crystal; space group; case; method; remark; (+/0) thermodynamic transition level above the valence band edge [eV]
CuYBaTe₃; Cmcm; substitutional magnesium on the copper site; ML-DFT-HSE06; further charges may be stable; 1.11